Machine-learning estimates, not calculations

formula  method  remark  work of separation [J m⁻²]
Fe(110) on top of LaOBr(001)  surrogate r2SCAN+rVV10  this method failed a lab check: a work of adhesion's change between two substrates  0.65
P42/mnm RuO2(110) on I4/mmm Ba2HfS4(001)  surrogate r2SCAN+rVV10  this method failed a lab check: work of separation  1
Pm-3m LaMg(110) on Pnma LaRhO3(100)  surrogate r2SCAN+rVV10  this method failed a lab check: work of separation  4.53
Ti3AlN(110) (Pm-3m)/Hf2S(10-10) (P6_3/mmc) junction  surrogate r2SCAN+rVV10  -  3
Pm-3m ScAl3(110) on Fm-3m ZrB12(110)  surrogate r2SCAN+rVV10  -  3.68
BaNb7O9(001) (P4/mmm)/NbFeSb(100) (F-43m) junction  surrogate r2SCAN+rVV10  this method failed a lab check: work of separation  1.7
Fm-3m YB12(110) on Pnma GaO2H(100)  surrogate r2SCAN+rVV10  this method failed a lab check: work of separation  2
BaNbO3(100) (Pm-3m)/CdSiAs2(110) (I-42d) junction  surrogate r2SCAN+rVV10  this method failed a lab check: work of separation  1.09
Pa-3 MgSe2(110) on Imma Zn2SnO4(100) [spinel (110)]  surrogate r2SCAN+rVV10  -  1.43
In(101) on top of Ti-terminated Ti2GaC(0001)  surrogate r2SCAN+rVV10  this method has passed no lab check, and failed one on pairs that react  3.19
Li(110) on top of Mo2C(101)  surrogate r2SCAN+rVV10  this method has passed no lab check, and failed one on pairs that react  2.46
I4/mmm TaNi2(001) on P6/mmm MgB2(0001)  surrogate r2SCAN+rVV10  -  5.28
Nb3B2(100) (P4/mbm)/C(111) (Fd-3m) junction  surrogate r2SCAN+rVV10  this method failed a lab check: work of separation  5.21
NbSb2(10-1) (C2/m)/LiPd(10-11) (P-6m2) junction  surrogate r2SCAN+rVV10  -  1.96
HfIr3(110) (Pm-3m)/ZnO(11-20) (P6_3mc) junction  surrogate r2SCAN+rVV10  this method failed a lab check: work of separation  2.9
P4/mcc TaTe4(100) on P-3m1 La2O3(0001)  surrogate r2SCAN+rVV10  this method failed a lab check: work of separation  0.46